Estimates, from a fitted model

Columns: ML-estimated linear expansion coefficient [10⁻⁶/K]; ML-estimated heat of formation [eV/atom]
Gd2O5Si, 7.6 -3.7
BaCsBr3, 38 -2.4
Cd3Al2As2P2, 8 -0.39
CsScBeSe3, 19 -1.5
VBiTeO6, 12 -1.7
BiFe3O6, 10 -1.6
Cr2SeO6 [P42/mnm], 6.5 -1.7
Nb2DySe, 10 -0.78
Al2PHO5, 11 -2.8
HfCeGe, 10 -0.73
NiBr [F-43m], 24 -0.46
In2SiO5, 7.3 -2.4
FePrSi3, 12 -0.58
MnZn2O4, 11 -1.9
CaCu3Ti3.9Fe0.1O12, 9 -2.6
Ho2O9PtSr4, 11 -3.0